Properties predicted by machine learning (not calculations).

* amorphous Sb20Ge9Te67Se4: ML-r2SCAN+rVV10 (remark: a learned potential made the glass) ⟨CN⟩ 2.6
* CuRh5V4 (R-3m): ML-r²SCAN Poisson's ratio 0.332
* HfSc3Tl3S8 (R-3m): ML-r2SCAN shifted to the HSE06 gap real part of the complex refractive index at 589 nm 2.95
* Ga3RuAg3Ge2 (P4/mmm): ML-r²SCAN minimum reflectance of the dip 53.9 %
* Ga3CuAg4La2 (P-4m2): ML-r²SCAN elastic stiffness constant C11 111 GPa
* Mn2As5O15 (R-3m): ML-r2SCAN+U E(lowest non-FM order) − E(FM) -4 meV per magnetic atom
* Pt4Ge3SiSe4 (R3): ML-r2SCAN+rVV10 energy of cohesion 5.01 eV per atom
* In4SiP2Te (I-42m): ML-r2SCAN+rVV10 electron mass parallel to the c-axis 0.090 m0